Surrogate-model predictions

Nb3Ge (111) (Pm-3n)/BaSnF6 (11-20) (R-3) stack
functional: ML-estimated r2SCAN+rVV10
remark: this method failed a lab check: work of separation
work of separation per unit area: 1.33 J/m2

P6/mmm YCu5(10-10) on Fm-3m ScSe(100)
functional: ML-estimated r2SCAN+rVV10
work of separation per unit area: 1.42 J/m2

Co2Al9 (001) (P2_1/c)/PtIn2 (110) (Fm-3m) stack
functional: ML-estimated r2SCAN+rVV10
work of separation per unit area: 2.26 J/m2

NbAs (103) (I4_1md)/Ti9Se2 (100) (Pbam) stack
functional: ML-estimated r2SCAN+rVV10
work of separation per unit area: 3.8 J/m2

Im-3m W(110) on C2/c Y2MoO6(110)
functional: ML-estimated r2SCAN+rVV10
remark: this method failed a lab check: work of separation
work of separation per unit area: 2.07 J/m2

Nb3S4 (11-20) (P6_3/m)/Nb (100) (Im-3m) stack
functional: ML-estimated r2SCAN+rVV10
work of separation per unit area: 2.49 J/m2

P4/mmm CuAu(101) on I4/mmm Gd2BiO2(103)
functional: ML-estimated r2SCAN+rVV10
work of separation per unit area: 1.41 J/m2

BaHI (001) (P4/nmm)/RbCl (100) (Fm-3m) stack
functional: ML-estimated r2SCAN+rVV10
work of separation per unit area: 0.2 J/m2

SrCuAs (10-12) (P6_3/mmc)/Mg2NF (101) (I4_1/amd) stack
functional: ML-estimated r2SCAN+rVV10
work of separation per unit area: 1.03 J/m2

Zr (10-11) (P6_3/mmc)/Nb (100) (Im-3m) stack
functional: ML-estimated r2SCAN+rVV10
work of separation per unit area: 3.87 J/m2

Pt2Si3 (0001) (P6_3/mmc)/Ta5Ge3 (110) (I4/mcm) stack
functional: ML-estimated r2SCAN+rVV10
work of separation per unit area: 3.72 J/m2

Hf (0001) on a ZnO (10−10) (wurtzite structure) substrate
functional: ML-estimated r2SCAN+rVV10
remark: this method failed a lab check: a work of adhesion's change between two substrates
interface separation energy: 2.93 J/m2

PtIn2 (111) (Fm-3m)/Pt2Si (112) (I4/mmm) stack
functional: ML-estimated r2SCAN+rVV10
work of separation per unit area: 2.09 J/m2

RuAl (110) on a HfSiO4 (101) (zircon structure) substrate
functional: ML-estimated r2SCAN+rVV10
remark: this method failed a lab check: a work of adhesion's change between two substrates
interface separation energy: 1.36 J/m2

Cu2GeS3 (010) (Cc)/CdS (110) (F-43m) stack
functional: ML-estimated r2SCAN+rVV10
work of separation per unit area: 0.46 J/m2

Cu3Au (111) on a TaC (001) (rock salt structure) substrate
functional: ML-estimated r2SCAN+rVV10
remark: this method has passed no lab check, and failed one on pairs that react
interface separation energy: 2.21 J/m2

La(001) on Mo2N(101) (anti-anatase structure)
functional: ML-estimated r2SCAN+rVV10
remark: this method has passed no lab check, and failed one on pairs that react
interface separation energy: 3.41 J/m2

ThIr5 (11-21) (P6/mmm)/LaMg3 (111) (Fm-3m) stack
functional: ML-estimated r2SCAN+rVV10
work of separation per unit area: 3.92 J/m2

Ti (0001) (P6_3/mmc)/BaTiO3 (100) (P4mm) stack
functional: ML-estimated r2SCAN+rVV10
remark: this method failed a lab check: work of separation
work of separation per unit area: 3.39 J/m2

In (101) (I4/mmm)/CuAlS2 (101) (I-42d) stack
functional: ML-estimated r2SCAN+rVV10
remark: this method failed a lab check: work of separation
work of separation per unit area: 0.65 J/m2

TmIn3 (110) (Pm-3m)/Ru2B3 (10-11) (P6_3/mmc) stack
functional: ML-estimated r2SCAN+rVV10
work of separation per unit area: 2.9 J/m2

VB (010) (Cmcm)/CuBSe2 (110) (I-42d) stack
functional: ML-estimated r2SCAN+rVV10
remark: this method failed a lab check: work of separation
work of separation per unit area: 2.72 J/m2

Pm-3m TiIr3(100) on Pm-3m LuMg(110)
functional: ML-estimated r2SCAN+rVV10
work of separation per unit area: 4.75 J/m2

Ta4AlC3 (0001) (P6_3/mmc)/ThRh3 (111) (Pm-3m) stack
functional: ML-estimated r2SCAN+rVV10
work of separation per unit area: 4.57 J/m2

Pt3Ge (101) (I4/mcm)/TbMg (110) (Pm-3m) stack
functional: ML-estimated r2SCAN+rVV10
work of separation per unit area: 3.63 J/m2

Ce(001) on Al2O3(100) (β-gallia structure)
functional: ML-estimated r2SCAN+rVV10
remark: this method failed a lab check: a work of adhesion's change between two substrates
interface separation energy: 0.93 J/m2

W (111) (Im-3m)/Mo (100) (Im-3m) stack
functional: ML-estimated r2SCAN+rVV10
work of separation per unit area: 5.73 J/m2

TiSe (10-10) (P6_3/mmc)/PbBrF (001) (P4/nmm) stack
functional: ML-estimated r2SCAN+rVV10
remark: this method failed a lab check: work of separation
work of separation per unit area: 0.19 J/m2

K (111) (Im-3m)/PtSe2 (0001) (P-3m1) stack
functional: ML-estimated r2SCAN+rVV10
work of separation per unit area: 0.88 J/m2

K (111) (Im-3m)/MgCu2 (111) (Fd-3m) stack
functional: ML-estimated r2SCAN+rVV10
work of separation per unit area: 1.14 J/m2

HfGe2 (010) (Cmcm)/NaH (100) (Fm-3m) stack
functional: ML-estimated r2SCAN+rVV10
remark: this method failed a lab check: work of separation
work of separation per unit area: 0.86 J/m2

Ba3As2O8 (0001) (R-3m)/Ba3Nb2O8 (0001) (R-3m) stack
functional: ML-estimated r2SCAN+rVV10
work of separation per unit area: 1.47 J/m2